Estimates from a network trained on simulations (not calculations):

* W(110)/1L antimonene junction: ML-r2SCAN+rVV10 with HSE06 band edges (remark: this method failed a lab check) n-SBH 0.88 eV
* In(001)/1L PtSe2 junction: ML-r2SCAN+rVV10 with HSE06 band edges (remark: this method failed a lab check) n-SBH 0.69 eV
* NiTe2/1L α-In2Se3 (octahedral In down) junction: ML-r2SCAN+rVV10 with HSE06 band edges (remark: this method failed a lab check) n-SBH -0.33 eV
* Cd(0001)/1L MoSSe (Se side down) junction: ML-r2SCAN+rVV10 with HSE06 band edges (remark: this method failed a lab check) n-SBH 0.49 eV
* monolayer BiOBr on Ta(110): ML-r2SCAN+rVV10 with HSE06 band edges (remark: this method failed a lab check) n-SBH -0.63 eV
* monolayer PtS2 on RhTe2: ML-r2SCAN+rVV10 with HSE06 band edges (remark: this method failed a lab check) n-SBH 0.88 eV
* monolayer MoSe2 on NbSe2: ML-r2SCAN+rVV10 with HSE06 band edges (remark: this method failed a lab check) n-SBH 1.63 eV
* RuAl(110)/1L WSe2 junction: ML-r2SCAN+rVV10 with HSE06 band edges (remark: this method failed a lab check) n-SBH 0.86 eV
* Pd(110)/1L SnO junction: ML-r2SCAN+rVV10 with HSE06 band edges (remark: this method failed a lab check) n-SBH 2.19 eV
* Cr(110)/1L PtSe2 junction: ML-r2SCAN+rVV10 with HSE06 band edges (remark: this method failed a lab check) n-SBH 1.24 eV
* In(101)/1L InSe junction: ML-r2SCAN+rVV10 with HSE06 band edges (remark: this method failed a lab check) n-SBH 0.11 eV